A fitted model's guesses for materials that may not exist (not calculations)

[ML-r²SCAN shifted to the HSE06 gap] rubidium yttrium fluoride RbYF4 (Cmcm): energy at which direct absorption first reaches 10 per micrometre = 9.63 eV
[ML-r²SCAN+rVV10 shifted to the HSE06 gap] lanthanum scandium indium selenide LaSc2In3Se6 (C2/m): energy at which direct absorption first reaches 10 per micrometre = 2.38 eV